Approximate values from a learned model for possibly hypothetical materials:

According to ML-r²SCAN+rVV10 with HSE06 band edges, CaCN2(01-12) [R-3m] on top of ZnIn2Te4(001) [I-4], fit 2 has a conduction band discontinuity ΔEc (positive if higher in CaCN2) of 1.9 eV.